{"formula": "crystalline VN on amorphous ZrO2 with 2 O/nm² between them", "xc": "ML-DFT-r2SCAN", "remark": "a learned potential made the glass; this method failed a lab check", "effective work function [eV]": 4.4}
{"formula": "Gd₃SO₉B(112̄0)", "sg": "P6₃", "xc": "ML-DFT-r2SCAN", "surface energy per unit area [J/m2]": 1.0}